Approximate values from a learned model (not simulated directly).

ML-r²SCAN+rVV10 with HSE06 band edges predicts that AlN(11-20) [P6_3mc] covered by Y2C(10-14) [R-3m] (remark: this method failed a lab check) has an electron barrier of 2.48 eV.
ML-r²SCAN+rVV10 with HSE06 band edges predicts that CaSnO3(100) [Pnma] covered by TbZn(100) [Pm-3m] (remark: this method failed a lab check; 4f levels left out) has an electron barrier of -0.30 eV.
ML-r²SCAN+rVV10 with HSE06 band edges predicts that GdTaO4(001) [P2/c] covered by Mg(10-10) [P6_3/mmc] (remark: this method failed a lab check; 4f levels left out) has an electron barrier of 0.58 eV.
ML-r²SCAN+rVV10 with HSE06 band edges predicts that Sb2Te3(0001) [R-3m] covered by TaRu(101) [P4/mmm] (remark: this method failed a lab check) has an electron barrier of -0.16 eV.
ML-r²SCAN+rVV10 with HSE06 band edges gives KMgH3(100) [Pm-3m] covered by TiTe2(0001) [P-3m1] (remark: this method failed a lab check) an electron barrier of 3.31 eV.
ML-r²SCAN+rVV10 with HSE06 band edges predicts that VS4(11-1) [C2/c] covered by V3B4(001) [Immm] (remark: this method failed a lab check) has an electron barrier of 0.92 eV.
ML-r²SCAN+rVV10 with HSE06 band edges predicts that MgCN2(11-20) [R-3m] covered by Ni2Si(101) [Pnma] (remark: this method failed a lab check) has an electron barrier of 2.60 eV.
ML-r²SCAN+rVV10 with HSE06 band edges predicts that C2/m Nb2Se(100) on Fm-3m Rb2PtCl6(111) (remark: this method failed a lab check) has an electron barrier of 0.59 eV.
ML-r²SCAN+rVV10 with HSE06 band edges gives ZrO2(001) [P4_2/nmc] covered by PtSn2(111) [Fm-3m] (remark: this method failed a lab check) an electron barrier of 1.12 eV.
ML-r²SCAN+rVV10 with HSE06 band edges gives BeO(0001)B [P6_3mc] covered by Ag3Sn(001) [Pmmn], fit 2 (remark: this method failed a lab check) an electron barrier of 5.22 eV.
ML-r²SCAN+rVV10 with HSE06 band edges gives Pm-3m SrMg(111) on Pcca BiGaO3(010) (remark: this method failed a lab check) an electron barrier of 0.08 eV.
ML-r²SCAN+rVV10 with HSE06 band edges gives BN(110) [F-43m] covered by VRh3(111) [Pm-3m] (remark: this method failed a lab check) an electron barrier of 3.18 eV.
ML-r²SCAN+rVV10 with HSE06 band edges predicts that LaNbO4(22-1) [C2/c] covered by LuRh2(110) [Fd-3m] (remark: this method failed a lab check) has an electron barrier of 1.22 eV.
ML-r²SCAN+rVV10 with HSE06 band edges gives NaBiO3(0001) [R-3] covered by Al(111) [Fm-3m] (remark: this method failed a lab check) an electron barrier of -0.69 eV.
ML-r²SCAN+rVV10 with HSE06 band edges gives Cmcm YSi(001) on I-42d CuInSe2(110) (remark: this method failed a lab check) an electron barrier of -0.13 eV.
ML-r²SCAN+rVV10 with HSE06 band edges gives I4/mcm Mo2B(001) on Fm-3m CrN(100) (remark: this method failed a lab check) an electron barrier of 0.30 eV.
ML-r²SCAN+rVV10 with HSE06 band edges predicts that WS2(0001) [P6_3/mmc] covered by Co2Si(101) [Pnma] (remark: this method failed a lab check) has an electron barrier of 0.71 eV.
ML-r²SCAN+rVV10 with HSE06 band edges predicts that P63/mmc Ti3Al(0001) on R-3m CaCN2(11-20) (remark: this method failed a lab check) has an electron barrier of 1.48 eV.
ML-r²SCAN+rVV10 with HSE06 band edges gives Sr3V2O8(01-15) [R-3m] covered by Ag(110) [Fm-3m] (remark: this method failed a lab check) an electron barrier of 1.08 eV.
ML-r²SCAN+rVV10 with HSE06 band edges predicts that MgS(100) [Fm-3m] covered by Ta4AlC3(0001) [P6_3/mmc] (remark: this method failed a lab check) has an electron barrier of 0.23 eV.
ML-r²SCAN+rVV10 with HSE06 band edges predicts that MgBr2(0001) [P-3m1] covered by Cu(100) [Fm-3m], fit 2 (remark: this method failed a lab check) has an electron barrier of 1.35 eV.
ML-r²SCAN+rVV10 with HSE06 band edges predicts that Pm-3m LaPb3(100) on Fd-3m Ge(111) (remark: this method failed a lab check) has an electron barrier of 0.56 eV.
ML-r²SCAN+rVV10 with HSE06 band edges gives P4/mmm Ba2Nb5O9(001) on P4/nmm SmSF(001) (remark: this method failed a lab check; 4f levels left out) an electron barrier of -0.31 eV.
ML-r²SCAN+rVV10 with HSE06 band edges predicts that PbSe(100) [Fm-3m] covered by Sb(0001) [R-3m] (remark: this method failed a lab check) has an electron barrier of -0.06 eV.